Surrogate-model predictions

Q: What does ML-predicted HSE06 give for the gallium–tin complex (Ga$_{\mathrm{Al}}$–Sn$_{\mathrm{Al}}$) in sapphire (Al$_{2}$O$_{3}$)?
A: The E$_{b}$ for (Ga$_{\mathrm{Al}}$–Sn$_{\mathrm{Al}}$)$^{-1}$ formed from Ga$_{\mathrm{Al}}^{0}$ + Sn$_{\mathrm{Al}}^{-1}$ (positive if bound) is 0.14 eV.

Q: What does estimated HSE06 give for interstitial Cr next to interstitial H in bixbyite In2O3 in Ia-3?
A: The E$_{b}$ for neutral pair from neutral constituents (positive if bound) is 0.4 eV.

Q: What does ML-HSE06 give for the aluminum–oxygen complex (Al$_{\mathrm{Zr}}$–O$_{\mathrm{i}}$) in m-ZrO$_{2}$ (remark: shallow levels aren't counted)?
A: The transition level ε(0/−1) measured from the VBM is 1.52 eV.

Task: estimate the surrogate HSE06 result for the aluminum–copper complex (Al$_{\mathrm{Hf}}$–Cu$_{\mathrm{Hf}}$) in monoclinic HfO$_{2}$.
Answer: E$_{b}$ for (Al$_{\mathrm{Hf}}$–Cu$_{\mathrm{Hf}}$)$^{-4}$ formed from Al$_{\mathrm{Hf}}^{-1}$ + Cu$_{\mathrm{Hf}}^{-3}$ (positive if bound) -0.08 eV

Q: What does ML-r2SCAN give for selenium interstitial migration in orthorhombic Si$_{2}$N$_{2}$O (q=-2)?
A: The migration barrier is 1 eV.

Q: What does ML-estimated r2SCAN give for tin interstitial migration in cuprite Cu$_{2}$O (q=+4)?
A: The migration barrier is 1.06 eV.

Task: estimate the ML-r2SCAN result for phosphorus interstitial migration in α-quartz GeO$_{2}$ (q=+1).
Answer: migration barrier 1.33 eV

Q: What does ML-estimated HSE06 give for the indium–lithium complex (In$_{\mathrm{B}}$–Li$_{\mathrm{B}}$) in h-BN (remark: shallow levels aren't counted)?
A: The transition level ε(+2/+1) measured from the VBM is 0.19 eV.

Q: What does ML-estimated HSE06 give for the calcium–strontium complex (Ca$_{\mathrm{La}}$–Sr$_{\mathrm{La}}$) in hexagonal La$_{2}$O$_{3}$ in P$\bar{3}$m1?
A: The E$_{b}$ for (Ca$_{\mathrm{La}}$–Sr$_{\mathrm{La}}$)$^{-2}$ formed from Ca$_{\mathrm{La}}^{-1}$ + Sr$_{\mathrm{La}}^{-1}$ (positive if bound) is -0.05 eV.

Task: estimate the ML-estimated r2SCAN result for W migration by the interstitial mechanism in Si in Fd-3m (diamond-cubic, charge +2).
Answer: migration barrier 1.63 eV

Q: What does estimated r2SCAN give for boron interstitial migration in β-Si$_{3}$N$_{4}$ (q=0)?
A: The migration barrier is 1 eV.

Task: estimate the ML-HSE06 result for the tin–tin complex (Sn$_{\mathrm{Mo}}$–Sn$_{\mathrm{Mo}}$) in 2H-MoS$_{2}$ in P6$_{3}$/mmc (remark: shallow levels aren't counted).
Answer: transition level ε(−2/−3) measured from the VBM 1.2 eV

Task: estimate the ML-HSE06 result for Ni on C's site next to Sc on C's site in 4H-SiC in P63mc.
Answer: E$_{b}$ for E$_{F}$ at the CBM (positive if bound) -0.17 eV

Task: estimate the ML-estimated HSE06 result for the lithium–nitrogen complex (Li$_{\mathrm{i}}$–N$_{\mathrm{i}}$) in quartz (SiO$_{2}$) in P3$_{2}$21 (remark: shallow levels aren't counted).
Answer: transition level ε(+1/0) measured from the VBM 2.41 eV

Task: estimate the ML-predicted HSE06 result for the germanium–lanthanum complex (Ge$_{\mathrm{Ti}}$–La$_{\mathrm{Ti}}$) in anatase TiO$_{2}$ in I4$_{1}$/amd.
Answer: E$_{b}$ for (Ge$_{\mathrm{Ti}}$–La$_{\mathrm{Ti}}$)$^{0}$ formed from Ge$_{\mathrm{Ti}}^{0}$ + La$_{\mathrm{Ti}}^{0}$ (positive if bound) 0.22 eV

Task: estimate the ML-estimated HSE06 result for the gallium–scandium complex (Ga$_{\mathrm{Ti}}$–Sc$_{\mathrm{Sr}}$) in tetragonal SrTiO$_{3}$ (remark: shallow levels aren't counted).
Answer: transition level ε(+2/0) measured down from the CBM 2.99 eV

Task: estimate the surrogate HSE06 result for the hafnium–nitrogen complex (Hf$_{\mathrm{Zn}}$–N$_{\mathrm{i}}$) in ZnTe in F$\bar{4}$3m.
Answer: E$_{b}$ for E$_{F}$ at the CBM (positive if bound) 0.49 eV

Task: estimate the surrogate HSE06 result for the carbon–sodium complex (C$_{\mathrm{Si}}$–Na$_{\mathrm{Si}}$) in zircon (ZrSiO$_{4}$).
Answer: E$_{b}$ for (C$_{\mathrm{Si}}$–Na$_{\mathrm{Si}}$)$^{0}$ formed from C$_{\mathrm{Si}}^{0}$ + Na$_{\mathrm{Si}}^{0}$ (positive if bound) 1.42 eV

Q: What does ML-predicted HSE06 give for Re on B's site next to interstitial Mn in cubic BAs in F-43m?
A: The E$_{b}$ for (Re$_{\mathrm{B}}$–Mn$_{\mathrm{i}}$)$^{0}$ formed from Re$_{\mathrm{B}}^{0}$ + Mn$_{\mathrm{i}}^{0}$ (positive if bound) is 0.84 eV.

Task: estimate the estimated HSE06 result for F on N's site next to interstitial Ga in wurtzite GaN in P63mc.
Answer: E$_{b}$ for (F$_{\mathrm{N}}$–Ga$_{\mathrm{i}}$)$^{+1}$ formed from F$_{\mathrm{N}}^{0}$ + Ga$_{\mathrm{i}}^{+1}$ (positive if bound) 1.75 eV

Q: What does ML-HSE06 give for Nb on Mg's site next to interstitial Li in MgO in Fm-3m?
A: The E$_{b}$ for (Nb$_{\mathrm{Mg}}$–Li$_{\mathrm{i}}$)$^{+4}$ formed from Nb$_{\mathrm{Mg}}^{+3}$ + Li$_{\mathrm{i}}^{+1}$ (positive if bound) is -1.21 eV.

Task: estimate the ML-estimated HSE06 result for the silver–nitrogen complex (Ag$_{\mathrm{C}}$–N$_{\mathrm{C}}$) in diamond (C).
Answer: E$_{b}$ for (Ag$_{\mathrm{C}}$–N$_{\mathrm{C}}$)$^{-1}$ formed from Ag$_{\mathrm{C}}^{-2}$ + N$_{\mathrm{C}}^{+1}$ (positive if bound) 5.1 eV

Q: What does ML-estimated HSE06 give for the cadmium–nitrogen complex (Cd$_{\mathrm{Ga}}$–N$_{\mathrm{O}}$) in monoclinic Ga$_{2}$O$_{3}$?
A: The E$_{b}$ for (Cd$_{\mathrm{Ga}}$–N$_{\mathrm{O}}$)$^{+4}$ formed from Cd$_{\mathrm{Ga}}^{0}$ + N$_{\mathrm{O}}^{+4}$ (positive if bound) is 1.29 eV.

Q: What does ML-estimated HSE06 give for the sodium–potassium complex (Na$_{\mathrm{Zn}}$–K$_{\mathrm{i}}$) in wurtzite ZnO in P6$_{3}$mc?
A: The E$_{b}$ for neutral pair from neutral constituents (positive if bound) is 3.22 eV.